Wherever a method is named below, the value is a machine-learned estimate of what it would give, not a calculation or measurement. Some random noise has been added.

This section concerns a single oxygen interstitial placed at the erbium-on-SiGe(001) interface (remark: an idealized interface), whose interface segregation energy in estimated r2SCAN meta-GGA is -3.44 eV.
For the (Al_Si + B_Si) complex in zinc-blende Si0.5Ge0.5 (F-43m, compositionally ordered alloy), the binding energy (positive if they attract) (between neutral defects) expected from estimated HSE06 hybrid DFT is 0.0 eV.
Property: relaxed work of separation; system: the platinum(001)/PtCoO2(01-12) (delafossite structure) interface after the addition of chlorine at a dose of 2.9e14 cm^-2 (remark: this method has passed no lab check, and failed one on pairs that react); estimated r2SCAN+rVV10 value: 0.9 J/m².
The estimated r2SCAN meta-GGA functional places the relaxed work of separation (cost per unit area of detaching the film, with the impurity on the more favourable face) for silver(001)/niobium disilicide (11-21) (C40 structure) with 1.3e15 oxygen atoms per square centimetre between film and substrate (remark: not checked against measurements) at 0.3 J/m².
As for interstitial S next to interstitial Zn in wurtzite BeO (P63mc), the E$_{bind}$ (energy released on pairing) for neutral pair from neutral constituents with estimated HSE06 hybrid DFT comes out at about 4.1 eV.
Note that the estimated HSE06 hybrid DFT binding energy Eb (> 0 is attractive) for neutral pair from neutral constituents for the complex formed by Ga replacing In and Si replacing In in zinc-blende InP is about 0.6 eV.
